Estimates from a network trained on simulations (not first-principles results).

InZr2N3(20-21) (space group P6_3/mmc) / ML-r2SCAN / surface energy: 1.24 J/m²
GaSb (space group F-43m), interstitial Sb / ML-r²SCAN+rVV10 with HSE06 band edges (remark: further charges may be stable) / transition level above valence band (0/-1): 0.56 eV
Si5Ag3Sb3Pd27 (space group P2) / ML-r2SCAN / bulk modulus: 163 GPa
Y2SiO5(10-1)/CaMg2N2(0001) interface / ML-r²SCAN+rVV10 with HSE06 band edges / valence offset (film less substrate): -3.55 eV
Sc2Ag2P5PtCl (space group P1) / ML-r2SCAN / estimated band gap: 0.00 eV
NaBiTi2O2F8 (space group P1), at a temperature of 300 K / ML-r2SCAN / isotopically pure lattice thermal conductivity: 1.21 W/(m K)
WSi2 on diamond(001) / ML-r²SCAN with HSE06 band edges (remark: this method failed a lab check) / electron barrier: 4.49 eV
Si-W-Ni glass (29 at.% W and 21 at.% Ni, balance Si) / ML-r²SCAN+rVV10 (remark: a learned potential made the glass) / density: 9.85 g/cm³
Ca16PtS15 (space group Im-3m), Ca_i migration, ion charge: 2, path: the easiest / ML-r²SCAN on a learned potential's paths / migration barrier: 1.36 eV
In12Te3Se9Br4 (space group Pnma) / ML-r²SCAN+rVV10 / energy of formation: -0.67 eV per atom
HfCr2B2 (space group P63mc) / ML-r2SCAN / energy of formation: -0.45 eV per atom
Co4AuIn3 (space group P4/mmm) / ML-r2SCAN / shear modulus: 56 GPa
BaRhPb (space group P-62m) / ML-r2SCAN / energy of formation: -0.41 eV per atom
Li4ZnN2 (space group Immm), interstitial Li / ML-HSE06 (remark: further charges may be stable) / transition level above valence band (+1/0): 1.95 eV
HfSe2 (space group P-3m1), Cr on Hf's site / ML-r²SCAN+rVV10 with HSE06 band edges (remark: further charges may be stable) / transition level above valence band (+1/0): 0.01 eV
amorphous Lu56Zr34Nb10 oxide / ML-r²SCAN+rVV10 (remark: a learned potential made the glass) / Young's modulus: 124 GPa
AlP(110)/GaF3(01-12) interface / ML-r²SCAN+rVV10 with HSE06 band edges / valence offset (film less substrate): 5.32 eV
β-AlGa0.75In0.25O3/β-Ga2O3 heterojunction (substrate: β-Al0.75In0.5Ga0.75O3(−201)) / an ML model of a dielectric-dependent hybrid + spin-orbit coupling (remark: this method failed a lab check) / hole barrier from the first layer into the second: -0.08 eV
Ti3Au on InAlP2(001) / ML-r²SCAN with HSE06 band edges (remark: this method failed a lab check) / electron barrier: 0.98 eV
MgMoO4 (space group C2/m), O-site C (CO) / ML-r²SCAN with HSE06 band edges (remark: further charges may be stable) / transition level above valence band (0/-1): 3.40 eV
CaYCuO3 (space group C2/c) / ML-HSE06 / estimated band gap: 3.93 eV
RbK2Pt8 (space group P4/mmm) / ML-r2SCAN / estimated band gap: 0.00 eV
Hf24.3Si10.2La4.7O30.4N30.4 glass / ML-r2SCAN (remark: a learned potential made the glass) / static dielectric constant: 19.9
Fm-3m HfB12(110) on C2/m Sc2Si2O7(110) / ML-r²SCAN+rVV10 with HSE06 band edges (remark: this method failed a lab check) / electron barrier: 1.60 eV
amorphous Co84Mo6W7Si3 / ML-r2SCAN (remark: a learned potential made the glass) / density: 9.96 g/cm³
Se18H16O6 (space group P2) / ML-HSE06 / estimated band gap: 2.43 eV
LaPd2Ga(101) (space group Pnma) / ML-r2SCAN / work function: 2.74 eV
AgInSe2(101)/CaPtO3(110) interface / ML-r²SCAN+rVV10 with HSE06 band edges / valence offset (film less substrate): 0.31 eV
ZrPtPb (space group F-43m), (211) surface / ML-r2SCAN / ionization potential: 3.96 eV
BaSiO3(001)/BaPdS2(110) interface / ML-r²SCAN+rVV10 with HSE06 band edges / valence offset (film less substrate): -2.56 eV
W (space group Im-3m), dilute limit of Ag doping / ML-r2SCAN / heat of solution from its element: 2.68 eV
Sc3Fe3InMg8 (space group Pm-3m) / ML-r2SCAN / energy of formation: 0.03 eV per atom